Compound  Symmetry  Method  Result
Ti3Ru2Sn3  P-62m  ML-r2SCAN  ω_p 2.90 eV
TaIr5Ga4  P4/mmm  ML-r2SCAN  ω_p 5.33 eV
LaMgZnCu  Fm-3m  ML-r2SCAN  ω_p 4.48 eV
Mn2Ga5  P-1  ML-r2SCAN  ω_p 2.71 eV
Ba6PdIn  C2/m  ML-r2SCAN+rVV10  ω_p 1.72 eV
CoPd4Pt5  P4/mmm  ML-r2SCAN  ω_p 6.40 eV
MnIr5Zn2  I4/mmm  ML-r2SCAN  ω_p 3.64 eV
ScCoPdZn  F-43m  ML-r2SCAN  ω_p 3.41 eV
Sc5AuIn4  P4/mmm  ML-r2SCAN  ω_p 3.50 eV
Ru2CuGa  P4/mmm  ML-r2SCAN  ω_p 5.68 eV
MnNiRhAl  F-43m  ML-r2SCAN  ω_p 5.51 eV
Mn2FeNi  I4/m  ML-r2SCAN  ω_p 3.45 eV
La45Fe14Cu7SnRh8  R-3m  ML-r2SCAN  ω_p 1.55 eV
CsTh3N4  R-3m  ML-r2SCAN  Drude plasma frequency calculated with r2SCAN 2.79 eV
MgMnCo2Ge2  P3  ML-r2SCAN  ω_p 2.14 eV
Ca4Cr3Fe  Pmmm  ML-r2SCAN  ω_p 2.40 eV
Ho3Sc9Al4C12  C2  ML-r2SCAN  ω_p 1.22 eV
CrMnSi4  Cmmm  ML-r2SCAN  ω_p 2.03 eV
MgScZn2  Fm-3m  ML-r2SCAN  ω_p 5.74 eV
Ca2Ni2Au  Immm  ML-r2SCAN, from the Fermi surface  average plasma frequency 3.95 eV
Ti4MnPt5  Pmmm  ML-r2SCAN  ω_p 3.98 eV
La3Mg7Tl4  C2/m  ML-r2SCAN  ω_p 2.42 eV
Ta4Ti5V5N2  C2  ML-r2SCAN  Drude plasma frequency calculated with r2SCAN 1.74 eV
Sc2Mn3Ni  R-3m  ML-r2SCAN  ω_p 2.68 eV
NdPt4In  F-43m  ML-r2SCAN  ω_p 3.51 eV
Ti2IrSb  Cmmm  ML-r2SCAN  ω_p 3.77 eV
ScAgAl14  Amm2  ML-r2SCAN  ω_p 5.96 eV
C15 GdCo2  -  ML-r2SCAN  ω_p 3.18 eV
Zr3Ge4  R-3m  ML-r2SCAN  ω_p 3.46 eV
Na2Pd  P6/mmm  ML-r2SCAN+rVV10, from the Fermi surface  average plasma frequency 4.71 eV
RhCu2Mn  P4/mmm  ML-r2SCAN  ω_p 4.62 eV
Ru4Zn3Ga  Pmm2  ML-r2SCAN  ω_p 4.13 eV